formula; space group; theory; result
NdB2; P63/mmc, No. 194; ML-DFT (r2SCAN); mean interband ε2 from 800 to 2500 nm 18
Cs2NaLaCl6; Fm-3m, No. 225; ML-r2SCAN+rVV10; elastic constant (C12) 10 GPa